All results below come from a machine-learned surrogate that estimates what the named method would give; none is a calculation or measurement. Some random noise has been added.

Note that the ML-r²SCAN solute segregation energy (energy with the dopant at its preferred interface site less that with it in the semiconductor) for the Nb_i defect at the interface of Tl on Ge (110) (remark: an idealized interface) is -1.5 eV.
For Y on the Si site next to Fe on the Ge site in zinc blende SiGe (atomically ordered alloy), we find the ML-HSE binding energy (positive if they attract) (between neutral defects) to be 1.8 eV.
The value we adopt for the ML-HSE binding energy of the complex (neutral defects, energy released on pairing) of a manganese–platinum defect pair (Mn_{i}–Pt_{Ge}) in α-Ge is 1.3 eV.
This section concerns a monovacancy with one As substituted in its first shell in diamond-cubic germanium after capturing the Mo_i defect, whose sequential binding energy (energy with which the preformed neutral cluster holds one further neutral interstitial) in ML-HSE is 3.0 eV.
The ML-HSE binding energy (positive if they attract) (between neutral defects) for Cd on Ga's site next to interstitial Co in zinc-blende GaAs (F-43m) is 1.44 eV.
Within ML-HSE, the binding energy (positive if they attract) (between neutral defects) for interstitial Fe next to interstitial Pt in zinc-blende SiGe (F-43m, an ordered alloy) comes to 1.3 eV.
The ML-HSE value of the Eb for neutral defects (energy cost of separating the pair) for vanadium on Si's site next to interstitial Mo in diamond cubic Si (Fd-3m) is about 2.35 eV.
[ML-r²SCAN] The relaxed interfacial work of separation for Pd₂Si (11-21) (Fe2P type) coated with W (110), with a sheet density of 1.3e15 Ti atoms per cm² at the boundary (remark: not checked against measurements) is 3.58 J m⁻².
The short answer is that the ML-HSE pair binding energy (neutral defects, positive if bound) for the Hf-Ta pair (Hf(i)–Ta(i)) in cubic BAs (F-43m, No. 216) is about 1.76 eV.
For reference, the ML-HSE binding energy (positive if they attract) (between neutral defects) for an antimony–vacancy defect pair (SbN–VB) in hexagonal boron nitride is about 7.5 eV.
Question: For the Sr (001)/Ti-terminated TiB₂ (0001) (aluminium diboride type) interface with Al impurities at 6.3e14 cm⁻² (remark: not checked against measurements), what is the impurity-modified work of separation in ML-r²SCAN? Answer: about 2.0 J m⁻².
With the ML-r²SCAN functional, the film-substrate work of separation (including relaxation, with the impurity remaining on the surface where it is more stable) for Co (0001) bonded to PtCoO₂ (01-12) (delafossite type) with Cl at 4.3 atoms per nm² in between (remark: not checked against measurements) works out to 0.4 J m⁻².
The short answer is that the ML-r²SCAN best-site segregation energy (interface minus semiconductor interior) for one Nb atom in an interstitial position in the interfacial region of ZrGe₂ (C49)/Ge (111) (remark: an idealized interface) is -2.5 eV.
System: Cd replacing Sn neighboring Pt replacing Sn (Cd_Sn–Pt_Sn) in α-SnO (P4/nmm); functional: ML-HSE; binding energy for neutral pair from neutral constituents (positive means attraction): 0.1 eV.
As for Pd (111)/ZnWO₄ (010) (wolframite type) with 0.60 ML of B between film and substrate (remark: not checked against measurements), the relaxed separation work with ML-r²SCAN comes out at 1.0 J m⁻².
The short answer is that the ML-r²SCAN segregation energy per atom (most stable interface position minus a position inside the semiconductor) for a single B interstitial at the junction of Pb and Ge (001) (remark: an idealized interface) is -2.76 eV.
At the ML-HSE level, the binding energy (positive if they attract) (between neutral defects) for a defect pair of the palladium interstitial and substitutional indium (Pd_{i}–In_{Ge}) in diamond-cubic germanium (#227) is 1.16 eV.
